# Estimates from a network trained on simulations for materials that may not exist (not calculations)

Calculations on RbGd2H2Br4Cl3 in C2/c with ML-DFT-HSE06 yield a predicted bandgap energy of 4.99 eV.
With ML-HSE06+D3, we obtain for Mg2TeSe in Pna21 a predicted bandgap energy of 3.41 eV.
With ML-GW (G₀W₀@r²SCAN), we obtain for SbPSnSe2 in P21/c a predicted bandgap energy of 1.23 eV.
Calculations on LiCsThCl6 in P-31c with ML-DFT-HSE06 yield a predicted bandgap energy of 6.61 eV.
With ML-DFT-HSE06, we obtain for Y2PdZn2 in P63mc a predicted bandgap energy of 0.00 eV.
With ML-DFT-HSE06, we obtain for Sr3La4ScTiAsSe10 in R3 a predicted bandgap energy of 1.41 eV.
Calculations on MgCo3F8 in P1 with ML-DFT-HSE06 yield a predicted bandgap energy of 4.97 eV.
Calculations on Na2TlNbSe4 in Fmm2 with ML-DD-r²SCANH with spin-orbit coupling yield a predicted bandgap energy of 2.47 eV.
With ML-DFT-HSE06, we obtain for Ti14Sb3SeS27 in Cm a predicted bandgap energy of 0.11 eV.
Calculations on BeGa2C2 in Cc with ML-DFT-HSE06 yield a predicted bandgap energy of 1.89 eV.
Calculations on KY2Mg4Ga2IrS10 in P21 with ML-DFT-HSE06 yield a predicted bandgap energy of 2.19 eV.
Calculations on Na3SrGd3SnAs4S18 in Cc with ML-DFT-HSE06 yield a predicted bandgap energy of 2.84 eV.
With ML-G0W0 with spin-orbit coupling, we obtain for Ba2OBr2 in Ibam a predicted bandgap energy of 5.31 eV.
Calculations on Cu2ZnSnTe2S2 in C2 with ML-GW (G₀W₀@r²SCAN) yield a predicted bandgap energy of 0.46 eV.
With ML-DFT-HSE06, we obtain for Ba2PtThO6 in Fm-3m a predicted bandgap energy of 3.96 eV.
Calculations on BaRu2Se3 in P41212 with ML-DFT-HSE06 yield a predicted bandgap energy of 1.20 eV.
With ML-QSGW, we obtain for Ge3AsP2 in C2/m a predicted bandgap energy of 1.43 eV.
With ML-DFT-HSE06, we obtain for Fr3K3Bi2Ir2O16 in R-3m a predicted bandgap energy of 1.10 eV.
With ML-DFT-HSE06, we obtain for Ba3TiO5 in P4/ncc a predicted bandgap energy of 4.43 eV.
With ML-DFT-HSE06, we obtain for Mg3ZnGe2 in P-1 a predicted bandgap energy of 0.00 eV.
With ML-DFT-HSE06, we obtain for RbTlCdBr6 in P312 a predicted bandgap energy of 2.71 eV.
Calculations on V2Cr3Bi8Te8Ir3 in F-43m with ML-DFT-HSE06 yield a predicted bandgap energy of 0.00 eV.
Calculations on Si2Ge4Se5S7 in I4/mcm with ML-DFT-HSE06 yield a predicted bandgap energy of 2.66 eV.
With ML-DFT-HSE06, we obtain for SrCaAlNbO6 in Pc a predicted bandgap energy of 4.98 eV.
With ML-DFT-HSE06, we obtain for TaVO5 in P4 a predicted bandgap energy of 3.41 eV.
Calculations on La2ZnPdO6 in P21/c with ML-DFT-HSE06 yield a predicted bandgap energy of 2.85 eV.
With ML-DFT-HSE06, we obtain for LiLa2AgTe4 in P-4 a predicted bandgap energy of 1.60 eV.
Calculations on Ba3Ti2O7 in Ima2 with ML-DD-r²SCANH yield a predicted bandgap energy of 4.34 eV.
With ML-G0W0 with spin-orbit coupling, we obtain for Nd2AsAuSO4 in Cm (remark: 4f levels left out) a predicted bandgap energy of 2.78 eV.
With ML-DFT-HSE06, we obtain for AlSb(BO3)2 in P1 a predicted bandgap energy of 5.09 eV.
Calculations on LiAlSi5Ge2 in P-1 with ML-DFT-HSE06 yield a predicted bandgap energy of 0.79 eV.
With ML-DFT-HSE06, we obtain for Eu6Ni2SnTe16Se in Pnma a predicted bandgap energy of 0.00 eV.